A fitted model's guesses for known or invented materials (not first-principles results):

We ran ML-r2SCAN meta-GGA on La₃SnS₆ (R3̄, rhombohedral) and found that its mean sound speed is 2.33 km/s.

We ran ML-r2SCAN meta-GGA on LiIr₂Ga₂Sn (C2/m, monoclinic) and found that its estimated Eg (with SOC) is 0.00 eV.

When TaBr₄F (I4̄, tetragonal) is calculated with ML-r2SCAN + SOC, the r2SCAN-calculated gap including spin-orbit effects is 2.37 eV.

We ran ML-r2SCAN+rVV10 on P63/mcm Hf5Al3N(0001) on C2/c Bi2S3O10(11-1) and found that its dipole-induced potential shift at the interface is -1.49 eV.

We ran ML-r2SCAN+rVV10 on Li₂BaSnTe₄ (I4̄2m, tetragonal) and found that its cohesive energy is 3.43 eV per atom.

When KSbAsPS₆ (P2₁, monoclinic) is calculated with ML-r2SCAN+rVV10, the cV(298 K) is 0.486 J/g·K.

We ran ML-r2SCAN meta-GGA on SrLa₅Hf₆ (Cmmm, orthorhombic) (remark: probably metallic, and in good metals electrons carry most of the heat) and found that its minimal lattice thermal conductivity (k_min) is 0.368 W/(m·K).

We ran ML-r2SCAN meta-GGA on LaMoIn₃Ga (Pmma, orthorhombic) and found that its minimum unscreened plasma energy over polarizations is 2.32 eV.

We ran ML-r2SCAN meta-GGA on AcCuPuO₆ (P312, trigonal) and found that its energy offset of the next same-spin conduction band is 0.05 eV.

When Zn₆PtAu₅ (Immm, orthorhombic) is calculated with ML-r2SCAN meta-GGA, the wavelength of the reflectance dip is 464 nm.

We ran ML-r2SCAN+U on Co6OF11 (P1) and found that its maximum sphere-projected spin moment is 2.84 Bohr magnetons.

We ran ML-r2SCAN meta-GGA on SrCu₄Sb₂ (R3̄m, rhombohedral) and found that its ε2^inter(0.5 eV) is 9.5.

We ran ML-r2SCAN+rVV10 on P3̄m1 PtSe₂(0001)/P6₃/mmc WSe₂(0001) and found that its shortest interfacial contact distance is 3.49 Å.

When MnPd2I6 (P312) is calculated with ML-r2SCAN+U+rVV10, the conduction-band effective mass parallel to the ab plane is 1.50 m_e.

When Ra₂PPdSeBr₃ (R3̄m, rhombohedral) is calculated with ML-r2SCAN+rVV10 shifted to the HSE06 gap, the maximum theoretical PV efficiency for a 0.5-micrometer-thick absorber (direct absorption only) is 21.2 %.

We ran ML-r2SCAN+rVV10 on Tl₂NbCl₆ (I4/mmm, tetragonal) and found that its vibrational free energy at 298 K is -55 meV per atom.